Machine-learning estimates for real and hypothetical materials (not first-principles results)

crystal; space group; system; method; remark; result
In₂Sn₂O₅; No. 115; -; ML-r²SCAN+rVV10; -; bulk elastic modulus 70 GPa
V₂BN (101̄4) surface; No. 166; -; an ML model of the study of adsorption in HSE06+D4 (starting from r²SCAN+rVV10's structures); -; HSE06+D4 adsorption energy of hydrogen -0.5 eV
Ho₂(SeO₄)₃; No. 60; -; ML-HSE06; 4f levels left out; predicted band gap 6.3 eV
CdH₂Cl₂; No. 12; -; ML-HSE06; -; predicted band gap 5.4 eV
Br in the Al matrix (T = 400 K); -; -; ML-r²SCAN; -; segregation free energy at grain boundaries (ΔF_seg) -1.7 eV
1L HfS₂ on a NiAl(110) electrode; -; -; ML-r²SCAN+rVV10 with HSE06 band edges; this method failed a lab check; electron injection barrier 0.3 eV
Ag₄B₉Se₉; No. 2; diffusion of interstitial B, ion charge: 2, path: the easiest; ML-r²SCAN on a learned potential's paths; -; migration energy barrier 0.7 eV
Bi₃Rh₃O₁₁ (100) surface; No. 201; -; an ML model of the study of adsorption in HSE06+D4 (starting from r²SCAN's structures); -; HSE06+D4 adsorption energy of hydrogen -2.1 eV
Be₄CoB; No. 187; neutral Co vacancy, in the cobalt-rich limit; ML-r²SCAN; -; formation enthalpy 2.1 eV
TaPO5; I-4; -; ML-r²SCAN; -; shear modulus G 75 GPa
Y₁₁Ga₇; No. 225; -; ML-r²SCAN; -; shear modulus G 36 GPa
CsCoGeO4; Pna21; -; ML-PBE0; -; low-frequency dielectric constant 9
Ca₂MgS₃; No. 62; -; ML-HSE06; -; predicted band gap 3.6 eV
Cr₄Al; No. 166; -; ML-r²SCAN; -; bulk elastic modulus 113 GPa
BeAl2O4; Imma; F on O's site; an ML model of the study of a defect (r²SCAN, against HSE06's band edges); further charges may be stable; mid-gap defect formation energy in the most favourable chemical-potential limit 0.2 eV
RaY4Zn2CuAs4O4; R3m; -; ML-r²SCAN; without LO-TO splitting; highest Γ-point phonon frequency 474 cm^-1
TaGaAl2; R-3m; -; ML-r²SCAN; -; predicted band gap 0.0 eV
Rb2Ag(H2Ge2O7)2·2H2O; P-1; (100) surface, from the bulk band edges; ML-r²SCAN; -; IP 6.4 eV
1L SnS on a Tl(101̄0) electrode; -; -; ML-r²SCAN+rVV10 with HSE06 band edges; this method failed a lab check; electron injection barrier 0.7 eV
In; Im-3m; dilute Sn solute; ML-r²SCAN; -; solution energy referenced to the solute's elemental chemical potential 0.4 eV
La₃YGa₄Co₄Ni₄; No. 139; -; ML-r²SCAN; -; shear modulus G 36 GPa
ScRuGa (0001) surface; No. 189; -; ML-r²SCAN; -; surface energy 1.7 J/m^2
CoMnSO₆; No. 15; -; ML-r²SCAN+U; -; bulk elastic modulus 182 GPa
AlAs₀.₁₂₅P₀.₃₇₅Sb₀.₅–GaAsSb (75% Sb) heterointerface, coherently strained to (001)-oriented GaAs; -; -; ML-HSE06 + SOC; this method failed a lab check; conduction-band offset (GaAs₀.₂₅Sb₀.₇₅ minus AlAs₀.₁₂₅P₀.₃₇₅Sb₀.₅) 0.3 eV
PdBiSb (210) surface; No. 198; -; ML-r²SCAN; -; energy of adsorption of H₂O (r²SCAN meta-GGA) -0.4 eV
a-(SiO₂)₀.₈₀₂(B₂O₃)₀.₁₅(Al₂O₃)₀.₀₄₈; -; -; ML-r²SCAN+rVV10; a learned potential made the glass; formation energy per atom (E_form) -2.9 eV per atom
Sr₃Pd₄Ga₂; No. 12; -; ML-r²SCAN; -; shear modulus G 21 GPa
a-(Al₂O₃)₀.₃₄(SiO₂)₀.₆₃₉(Sc₂O₃)₀.₀₂; -; -; ML-r²SCAN; a learned potential made the glass; formation energy per atom (ΔEf) -3.0 eV per atom
Fe₃CuSi; No. 99; -; ML-r²SCAN; -; predicted band gap 0.0 eV
Hf₂Sc₂CoPd; No. 4; -; ML-r²SCAN; -; predicted band gap 0.0 eV
BaMgAg2Bi2; Pnnm; (031) surface; ML-r²SCAN+rVV10; -; workfunction 3.7 eV
LiRu₂O₄; No. 62; -; ML-r²SCAN; -; bulk resistivity at room temperature 97 uOhm cm